{"compound": "La3AlS6", "space_group": "Cmc21", "method": "ML-r²SCAN+rVV10", "second-order elastic constant C11 [GPa]": 111}
{"compound": "BaCo2Ge2", "space_group": "I4/mmm", "method": "ML-r2SCAN", "second-order elastic constant C11 [GPa]": 130}
{"compound": "MgIr7", "space_group": "Fm-3m", "method": "ML-r2SCAN", "second-order elastic constant C11 [GPa]": 500}
{"compound": "RbIn(BF4)F2", "space_group": "P21/m", "method": "ML-r²SCAN+rVV10", "second-order elastic constant C11 [GPa]": 41}
{"compound": "TaIr4Zn", "space_group": "F-43m", "method": "ML-r2SCAN", "second-order elastic constant C11 [GPa]": 407}
{"compound": "BeIn2O4", "space_group": "Fd-3m", "method": "ML-r²SCAN+U", "second-order elastic constant C11 [GPa]": 259}
{"compound": "RbLiTiSi10WO26", "space_group": "P21/c", "method": "ML-r²SCAN+rVV10", "second-order elastic constant C11 [GPa]": 90}
{"compound": "Ba6Tl3Ni2Ag4", "space_group": "P-1", "method": "ML-r2SCAN", "second-order elastic constant C11 [GPa]": 43}
{"compound": "PrPd2B2C", "space_group": "I4/mmm", "method": "ML-r2SCAN", "second-order elastic constant C11 [GPa]": 250}
{"compound": "MoNi2Si2", "space_group": "P4/mbm", "method": "ML-r2SCAN", "second-order elastic constant C11 [GPa]": 351}
{"compound": "TiV2Tc2Co", "space_group": "Cmmm", "method": "ML-r2SCAN", "second-order elastic constant C11 [GPa]": 388}
{"compound": "CMg3Si4O12", "space_group": "C2", "method": "ML-r2SCAN", "second-order elastic constant C11 [GPa]": 197}
{"compound": "SrCa3ThAl3Ga3Ge2", "space_group": "P-62m", "method": "ML-r2SCAN", "second-order elastic constant C11 [GPa]": 116}
{"compound": "NiAg2Zn5", "space_group": "I4/mmm", "method": "ML-r2SCAN", "second-order elastic constant C11 [GPa]": 157}
{"compound": "CoIr2Zn", "space_group": "Cmmm", "method": "ML-r2SCAN", "second-order elastic constant C11 [GPa]": 420}
{"compound": "C3H8N2S2", "space_group": "P2_1/c", "method": "ML-r²SCAN+rVV10", "second-order elastic constant C11 [GPa]": 24}